These calculated values have been blurred a little, so none is exact.

Density functional theory with approximate HSE06 puts the (+/0) charge transition level above the VBM for Ca on Al's site in wurtzite AlN (P63mc) at 0.64 eV.
Approximate PBE0 puts the (2+/+) charge transition level above the VBM for Li on Zn's site next to a vacancy of Ga in InGaZnO4 (P2/m, an ordered alloy) (remark: the host may rearrange around Li_Zn–v_Ga(+2); the host may rearrange around Li_Zn–v_Ga(+1); Li_Zn–v_Ga can rearrange into a lower defect) at about 0.94 eV.
Approximate PBE0 predicts the (2+/+) charge transition level above the VBM for a substitutional hafnium impurity at the aluminum site complexed with a substitutional zirconium impurity at the aluminum site in corundum (Al2O3) to be 5.67 eV.
The approximate HSE06 functional places the (3+/2+) charge transition level above the VBM for a substitutional nitrogen impurity at the oxygen site complexed with a substitutional silicon impurity at the yttrium site in cubic Y2O3 (Ia-3) at about 2.28 eV.
Approximate r²SCAN (+/0) charge transition level above the VBM for antisite zinc on the gallium sublattice in indium gallium zinc oxide InGaZnO4 (P2/m, ordered arrangement of the alloy atoms): -0.6 eV.
The approximate HSE06 value of the (0/-) charge transition level above the VBM for a substitutional lanthanum impurity at the aluminum site complexed with a substitutional lanthanum impurity at the aluminum site in sapphire (Al2O3) is 8.36 eV.
The (2+/+) charge transition level above the VBM for a substitutional calcium impurity at the aluminum site complexed with a substitutional zirconium impurity at the aluminum site in corundum (Al2O3), according to approximate PBE0, is about 1.25 eV.
Within approximate r²SCAN, the (-/3-) charge transition level above the VBM for a substitutional tungsten impurity at the hafnium site complexed with a substitutional zirconium impurity at the hafnium site in baddeleyite-type HfO2 (remark: some electrons of W_Hf–Zr_Hf(-3) may be the host's own) comes to 4.2 eV.
Result for a substitutional carbon impurity at the nitrogen site complexed with a nitrogen-site vacancy in aluminum nitride AlN, approximate HSE06 level, (2+/+) charge transition level above the VBM: about 1.0 eV.
When a substitutional magnesium impurity at the silicon site complexed with the carbon self-interstitial in 4H-SiC (P6_3mc) (remark: Mg_Si–C_i(+2) can rearrange into a lower defect; Mg_Si–C_i can rearrange into a lower defect) is treated with approximate HSE06, the (2+/+) charge transition level above the VBM is -0.03 eV.
The approximate PBE0 prediction for the (0/-) charge transition level above the VBM of a substitutional lithium impurity at the gallium site complexed with an interstitial hydrogen atom in beta-Ga2O3 (C2/m) is 1.44 eV.
Result for a zinc-site vacancy complexed with an interstitial hydrogen atom in indium gallium zinc oxide InGaZnO4 (P2/m, ordered arrangement of the alloy atoms) (remark: the host may rearrange around v_Zn–H_i(+2); a lower state of v_Zn–H_i(+2) may be missing; the host may rearrange around v_Zn–H_i(+1)), approximate HSE06 level, (2+/+) charge transition level above the VBM: about 0.53 eV.
System: a substitutional nitrogen impurity at the oxygen site complexed with an interstitial lithium atom in monoclinic Ga2O3; functional: approximate r²SCAN; (2+/+) charge transition level above the VBM: 0.63 eV.
Next is a substitutional chlorine impurity at the selenium site complexed with a substitutional chlorine impurity at the selenium site in zinc selenide ZnSe (remark: the host may rearrange around Cl_Se–Cl_Se(0)), where approximate r²SCAN puts the (2+/0) charge transition level above the VBM at 1.3 eV.
Within the approximate PBE0 approximation, the (-/2-) charge transition level above the VBM for a substitutional aluminum impurity at the silicon site complexed with a substitutional gallium impurity at the silicon site in α-quartz SiO2 (P3_221) takes the value about 3.33 eV.
In the approximate HSE06 description of a vacancy of O next to a vacancy of O in hexagonal La2O3 (P-3m1), the (3-/4-) charge transition level above the VBM is about 4.6 eV.
Density functional theory with approximate HSE06 puts the (0/-) charge transition level above the VBM for a substitutional tin impurity at the silicon site complexed with a silicon-site vacancy in alpha-quartz SiO2 (P3_221) (remark: Sn_Si–v_Si(0) may not be converged; Sn_Si–v_Si(-1) can rearrange into a lower defect; Sn_Si–v_Si can rearrange into a lower defect) at 3.00 eV.
Applied to N on O's site next to Sc on Hf's site in monoclinic HfO2 (P21/c), approximate PBE0 gives the (+/2-) charge transition level above the VBM as 2.3 eV.
